Surrogate-model predictions

low quartz (SiO2), complex of a N interstitial and a Si interstitial by surrogate HSE06 (remark: shallow levels aren't counted) -> thermodynamic charge transition level (+2/+1) from the valence band 0.7 eV
rutile SnO2, complex of a N_O substitution and sulfur at an oxygen site by ML-estimated HSE06 -> binding energy of the pair in charge state +5 1.24 eV
anatase TiO2, substitutional As on the Ti sublattice next to substitutional F on the O sublattice by surrogate HSE06 (remark: shallow levels aren't counted) -> +2/0 level, VBM-referenced 3.18 eV
ZnSe, +1 state of interstitial Hf atoms, zinc-blende by estimated r2SCAN -> migration barrier 1.48 eV
wurtzite BeO (space group P63mc), B on Be's site next to W on Be's site by estimated HSE06 (remark: shallow levels aren't counted) -> transition level above valence band (-1/-2) 8.07 eV
ZrO2 (space group P42/nmc), Pd on interstitial sites in charge state +1, tetragonal by ML-estimated r2SCAN -> long-range migration barrier 1.57 eV
SiC (space group P63mc), vacancy-assisted Co on C sites (with V_C) with charge 0, 4H by surrogate r2SCAN -> migration energy 4.16 eV
NiSi (space group Pnma), W_Ni + V_Ni complex, orthorhombic by ML-r2SCAN -> migration barrier 2.58 eV
hexagonal La2O3 (space group P-3m1), complex of barium on the lanthanum site and an oxygen vacancy by surrogate HSE06 (remark: shallow levels aren't counted) -> +1/0 level relative to the VBM 3.89 eV
quartz-type GeO2, -2 state of C(O) diffusing via V(O) by ML-estimated HSE06 -> kinetic barrier to long-range diffusion 3.57 eV
Hf0.5Zr0.5O2 in hafnia's polar orthorhombic form, with Hf and Zr in alternate (001) planes, Al_Zr substitutional defect with a single Li atom replacing Hf as its nearest neighbour by ML-HSE06 (remark: shallow levels aren't counted) -> 0/-1 transition level relative to the CBM (downward) 4.23 eV
bixbyite Sc2O3, As_i, q = -1 by ML-r2SCAN -> migration barrier 1.14 eV
polar orthorhombic HfO2, one Ni atom in an interstitial position directly beside one Si atom in place of a host Hf atom by estimated HSE06 -> binding energy (positive if they attract) (Si_Hf(-2) + Ni_i(0) → Si_Hf–Ni_i(-2)) 1.39 eV
C, As(i), q = -1, diamond-cubic by ML-HSE06 -> activation energy for migration 4.83 eV
In0.5Ga0.5As, with In and Ga in alternate (001) planes (the real alloy is mostly random), Be_Ga-Hf_Ga complex by ML-estimated HSE06 -> energy released by the reaction Be_Ga(-1) + Hf_Ga(+1) → Be_Ga–Hf_Ga(0) 0.31 eV
zinc-blende ZnS, Mn_i-O_i pair by ML-HSE06 -> binding energy (positive if they attract) (Mn_i(0) + O_i(0) → Mn_i–O_i(0)) 2.05 eV
wurtzite GaN (space group P63mc), substitutional Na on the Ga sublattice paired with a missing N atom by estimated HSE06 -> binding energy for Na_Ga(-2) + v_N(+1) → Na_Ga–v_N(-1) 2.09 eV
diamond cubic Si (space group Fd-3m), single Cu interstitial adjacent to Te substituting for Si by surrogate HSE06 -> binding energy of the +3 complex -0.7 eV
wurtzite ZnO, nearest-neighbor pair of a hydrogen interstitial and interstitial beryllium by estimated HSE06 -> fixed-charge binding energy for Be_i(+2) + H_i(+1) → Be_i–H_i(+3) -0.84 eV
crystalline InGaZnO4, with Ga and Zn ordered in rows, Te on O's site next to Zn on O's site by ML-estimated HSE06 (remark: shallow levels aren't counted) -> thermodynamic charge transition level (+6/+4) from the valence band 0.31 eV
germanium, 1NN complex of one Sb atom in place of a host Ge atom with the Ga_Ge substitutional defect by ML-predicted HSE06 -> reaction energy gain for Ga_Ge(-1) + Sb_Ge(+1) → Ga_Ge–Sb_Ge(0) 0.44 eV
beta-Ga2O3 (space group C2/m), Y on the Ga sublattice immediately neighbouring the Li-on-Ga substitution by estimated HSE06 (remark: shallow levels aren't counted) -> ε(-1/-2) above the valence band maximum 1.74 eV
AlN, interstitial vanadium complexed with interstitial Mn by estimated hybrid DFT (HSE06) -> E_bind (> 0 is attractive) for (Mn_i-vanadium_i)^{••} formed from Mn_i^{•} + vanadium_i^{•} 0.71 eV
GaSb (space group F-43m), diffusing W interstitials in the 0 charge state, zinc-blende by ML-predicted r2SCAN -> migration barrier 0.87 eV